Properties predicted by machine learning for known or invented materials

- LiCdPO4 (space group P31c): ML-r²SCAN clamped-ion dielectric permittivity ε(∞) 2.8
- 1L-α-In2Se3 (octahedral In down)/Nb(110) interface: ML-r2SCAN+rVV10 with HSE06 band edges (remark: this method failed a lab check) n-SBH 0.4 eV
- Ba2Pt3AuBi4 (space group P-4m2, No. 115): ML-r2SCAN+rVV10 estimated E_gap 0.0 eV
- Ti2(CCs2)F6 (space group Cmmm): ML-r2SCANh low-frequency dielectric constant 9
- Ba2PtGe (space group R3m): ML-r2SCAN+rVV10 estimated E_gap 0.0 eV
- Rb2MgSiS4 (space group R3, No. 146): ML-GW (G₀W₀@r2SCAN) estimated E_gap 5.5 eV
- amorphous Al50Si38Sn12 oxide: ML-r2SCAN+rVV10 (remark: a learned potential made the glass) mass density (ρ) 3.3 g/cm³
- Ag2GeTeSeS (010) (space group P212121, No. 19): ML-r²SCAN surface formation energy 0.2 J/m²